Surrogate-model predictions

Calculations on V2C(110) [Pbcn] grown on InNbO4(110) [P2/c] with ML-estimated r2SCAN+rVV10 (remark: this method failed a lab check: work of separation) yield an ideal work of separation (W_sep) of 3.65 J/m^2.
With ML-estimated r2SCAN+rVV10, we obtain for I-42d MgGeAs2(110) on F-43m AlAs(110) an ideal work of separation (W_sep) of 1.66 J/m^2.
Calculations on ZnS(10-10) [P63mc] [4H polytype] grown on V2MoO8(010) [Cmm2] with ML-estimated r2SCAN+rVV10 yield an ideal work of separation (W_sep) of 0.94 J/m^2.
With ML-estimated r2SCAN+rVV10, we obtain for P6/mmm BaAg5(11-21) on Pnma SrZnO2(100) (remark: this method failed a lab check: work of separation) an ideal work of separation (W_sep) of 1.1 J/m^2.
Calculations on TbHg(111) [Pm-3m] grown on PbTe(110) [Fm-3m] with ML-estimated r2SCAN+rVV10 (remark: this method failed a lab check: work of separation) yield an ideal work of separation (W_sep) of 1.82 J/m^2.
Calculations on Y(0001) on MoB(110) (α-MoB structure) with ML-estimated r2SCAN+rVV10 (remark: this method has passed no lab check, and failed one on pairs that react) yield a separation work of 3.45 J/m^2.
Calculations on Ta4N5(001) [I4/m] grown on In(001) [I4/mmm] with ML-estimated r2SCAN+rVV10 yield an ideal work of separation (W_sep) of 1.23 J/m^2.
Calculations on LaZn5(0001) [P6/mmm] grown on Au(111) [Fm-3m] with ML-estimated r2SCAN+rVV10 yield an ideal work of separation (W_sep) of 2.81 J/m^2.
With ML-estimated r2SCAN+rVV10, we obtain for Pt(111) [Fm-3m] grown on V3Sb(110) [Pm-3n] an ideal work of separation (W_sep) of 6.4 J/m^2.
With ML-estimated r2SCAN+rVV10, we obtain for ZrGe2(021) [Cmcm] grown on Zr5Al3C(10-10) [P63/mcm] an ideal work of separation (W_sep) of 2.71 J/m^2.
With ML-estimated r2SCAN+rVV10, we obtain for HfW2(110) [Fd-3m] grown on Sb2S3(100) [Pnma] (remark: this method failed a lab check: work of separation) an ideal work of separation (W_sep) of 3.57 J/m^2.
With ML-estimated r2SCAN+rVV10, we obtain for Co(0001) [P63/mmc] grown on TaNi2(112) [I4/mmm] an ideal work of separation (W_sep) of 4.19 J/m^2.